Estimated by a model fitted to DFT

| Crystal | Functional | Remark | Work of separation [J m-2] |
|---|---|---|---|
| Au₂O₃(100) [Fdd2] on YCuS₂(100) [Pnma] | ML-r²SCAN+rVV10 | - | 2.8 |
| Ni₂Si(100) [Pnma] on SrBr₂(100) [P4/n] | ML-r²SCAN+rVV10 | this method failed a lab check: work of separation | 0.9 |
| P4/mmm Ba2Nb5O9(001) on Pm-3m NdHg(110) | ML-r²SCAN+rVV10 | - | 1.7 |
| Rh(111) [Fm3̄m] on PbBr₂(001) [Pnma] | ML-r²SCAN+rVV10 | this method failed a lab check: work of separation | 1 |